Surrogate-model predictions

With surrogate HSE06, we obtain for O on the N sublattice adjacent to interstitial Fe in wurtzite GaN a binding energy with the Fermi level at the conduction band's bottom of 0.14 eV. With estimated HSE06, we obtain for the first-neighbour pair formed by Sc on the Al sublattice and the P-on-N substitution in wurtzite AlN a fixed-charge binding energy for P_N(+3) + Sc_Al(0) + h⁺ → P_N–Sc_Al(+4) of 0.71 eV. Calculations on C in place of one O atom paired with Hf at an Al site in theta-Al2O3 with surrogate HSE06 yield a stabilization energy of the pair in C_O(+3) + Hf_Al(+1) → C_O–Hf_Al(+4) of -1.36 eV. Calculations on a complex of an Ag_Si substitution and interstitial oxygen in silicon with surrogate HSE06 yield a binding energy of the neutral pair of 0.5 eV. With surrogate HSE06, we obtain for the F_i-O_i complex in beta-Ga2O3 (remark: shallow levels aren't counted) a thermodynamic -1/-3 level above the valence band of 3.53 eV. Calculations on a complex of a missing S atom and an extra, interstitial Cr atom in 2H-MoS2 (space group P63/mmc) with estimated HSE06 (remark: shallow levels aren't counted) yield a transition level for +1/0 relative to the VBM of 0.22 eV. With ML-estimated HSE06, we obtain for one Ca atom in place of a host Sn atom and the K_i defect on neighbouring sites in rutile SnO2 a binding energy of the -1 complex of 1.2 eV. With surrogate HSE06, we obtain for a complex of Ge on the C site and an extra, interstitial Cr atom in diamond (remark: shallow levels aren't counted) a transition level above valence band (+2/+1) of 1.71 eV. With ML-HSE06, we obtain for carbon substituting for germanium next to a K_i interstitial in germanium an energy gain upon C_Ge(0) + K_i(+1) → C_Ge–K_i(+1) of -0.05 eV. Calculations on interstitial C atoms [+4] in GeO2 (rutile) with ML-HSE06 yield a long-range migration barrier of 1.19 eV. Calculations on the W_Zr substitutional defect and C occupying one Zr site side by side in Hf0.5Zr0.5O2 in hafnia's polar orthorhombic form, with Hf and Zr in alternate (001) planes with estimated HSE06 yield a binding energy for C_Zr(+3) + W_Zr(+2) → C_Zr–W_Zr(+5) of 0.02 eV. With ML-r2SCAN, we obtain for P_i(+2) in 4H-SiC a kinetic barrier to long-range diffusion of 1.87 eV. Calculations on O substituting for Se beside Ag at a Zn site in zinc-blende ZnSe with ML-predicted HSE06 yield a binding energy (positive if they attract) (between neutral defects) of 0.41 eV. Calculations on Bi on Si's site next to Br on Si's site in SiGe, ordered as zinc blende (the real alloy is random) with ML-HSE06 (remark: shallow levels aren't counted) yield a 0/-1 transition level relative to the CBM (downward) of 0.02 eV. With ML-predicted HSE, we obtain for lithium on the tungsten site neighboring vanadium at an interstitial site in 2H-WS2 an E_bind (positive if bound) for neutral defects of 4 eV. With ML-predicted HSE06, we obtain for Sc on Al's site next to Sc on Al's site in rhombohedral LaAlO3 a binding energy of the pair in charge state 0 of 0.01 eV. With surrogate HSE06, we obtain for the first-neighbour pair formed by B substituting for La and one Be atom in place of a host La atom in A-La2O3 (remark: shallow levels aren't counted) a distance of the +2/+1 level below the conduction band of 4.56 eV. With surrogate HSE06, we obtain for a vacancy of B next to interstitial Cr in cubic BN (remark: shallow levels aren't counted) a -1/-2 thermodynamic level (from VBM) of 4.22 eV. Calculations on a nearest-neighbor pair of Na substituting for Ga and Ba substituting for Ga in ZB GaAs with surrogate HSE06 (remark: shallow levels aren't counted) yield a 0/-1 level relative to the VBM of 0.28 eV. With ML-HSE06, we obtain for the Al_Zn-Ni_i complex in wurtzite ZnO (space group P63mc) a fixed-charge binding energy (q = +1) of -0.07 eV. With ML-predicted HSE06, we obtain for diffusing Pt interstitials carrying total charge +1 in fluorite CaF2 an energy barrier for diffusion (excluding formation) of 1.64 eV. Calculations on a complex of the C_O substitutional defect and K at an interstitial site at nearest-neighbour separation in monoclinic HfO2 with estimated HSE06 yield an energy lowering upon pairing, C_O(+4) + K_i(+1) → C_O–K_i(+5) of -0.43 eV. Calculations on Zr substituting for O beside C on the Zr site in monoclinic ZrO2 with ML-HSE06 yield a complex binding energy for total charge -1 of 4.89 eV. With ML-estimated r2SCAN, we obtain for the Si_N-V_N pair in rock-salt TiN a diffusion barrier of 3.79 eV. With estimated HSE06, we obtain for the Mg_Si substitutional defect as a nearest neighbour of Mg occupying one Si site in ZrSiO4 (space group I41/amd) a binding energy associated with Mg_Si(0) + Mg_Si(0) → Mg_Si–Mg_Si(0) of 1.91 eV. Calculations on P_O with a neighbouring V_O [+1] in TiO2 (rutile) with ML-predicted r2SCAN yield a rate-limiting migration barrier of 1.71 eV. Calculations on the Ni_Ga-V_Ga pair in zinc-blende GaP with ML-estimated HSE06 (remark: shallow levels aren't counted) yield a ε(-1/-2) above the valence band maximum of 0.83 eV. With ML-HSE06, we obtain for Sr substituting for Si paired with a single P atom replacing Si at nearest-neighbour distance in β-Si3N4 a binding energy evaluated at mid-gap of 1.75 eV. Calculations on a single Sn atom replacing Zn as a nearest neighbour of Cl substituting for S in zinc-blende ZnS with ML-HSE06 yield a defect-pair binding energy for Cl_S(+1) + Sn_Zn(+2) → Cl_S–Sn_Zn(+3) of -1.07 eV. With estimated HSE06, we obtain for a complex of calcium in place of one gallium atom and an extra, interstitial fluorine atom in crystalline InGaZnO4, with Ga and Zn ordered in rows (remark: shallow levels aren't counted) a 0/-1 charge-state transition energy above the VBM of 0.93 eV. With ML-HSE06, we obtain for a nearest-neighbor pair of Na replacing a Mg atom and substitutional Fe on the Mg sublattice in rock-salt MgO an energy lowering upon pairing, Fe_Mg(0) + Na_Mg(-1) → Fe_Mg–Na_Mg(-1) of 0.06 eV. With ML-estimated r2SCAN, we obtain for W migration by the interstitial mechanism in InP (space group F-43m) (zinc-blende, charge +1) a migration energy of 1.03 eV.